Learned estimates of DFT results:

With ML-r²SCAN, we obtain for a Cd₃Pt gate on HfO₂, with 2 interfacial O atoms per nm² (remark: a learned potential made the glass; this method failed a lab check) an effective work function of 4.7 eV.

Calculations on Ti₂AlC/AlN(0001̄) with ML-r²SCAN yield an interface energy of 0.0 J/m².